# Estimates from a network trained on simulations for possibly hypothetical materials (not simulated directly)

ML-r2SCAN+rVV10 with HSE06 band edges predicts that monolayer phosphorene on CuZn(110) (remark: this method failed a lab check) has an electron barrier of 0.46 eV.